Machine-learning estimates for possibly hypothetical materials:

Sr2HgTi3O9 (P4/mmm) | ML-DD-RSH-CAM with spin-orbit coupling | estimated band gap 3.58 eV